Approximate values from a learned model for known or invented materials (not calculations)

At the ML-PBEsol level, Mo1 N6 W2 Zn1 (R3m) shows a bulk modulus of 310 GPa.

At the ML-r2SCAN level, SrLa3Co4Sn6Ge2 (P4mm) shows a bulk modulus of 72 GPa.

At the ML-r2SCAN level, Sr2NiZn6 (P-3m1) shows a bulk modulus of 55 GPa.

At the ML-r2SCAN level, Ni4 Rh2 S13 (P3m1) shows a bulk modulus of 72 GPa.